Surrogate-model predictions for known or invented materials.

InGeSe₃ (R-3) was studied in ML-rev-vdW-DF2, where its E_form equals -0.39 eV per atom.

Within ML-r²SCAN, intermetallic Ac₄Fe₂Hf₅ (P-1) is found to have an E_form of 0.13 eV per atom.

Within ML-r²SCAN, Ca2PtGe3 (Fmmm) is found to have an E_form of -0.80 eV per atom.

Ti₂InS₃ (titanium indium sulfide) (P-3m1) was studied in ML-r²SCAN, where its E_form equals -1.29 eV per atom.